## Ra$_{2}$TiZn$_{3}$Pt$_{2}$O$_{11}$ (space group R$\bar{3}$)
ML-r²SCAN results
K: 106 GPa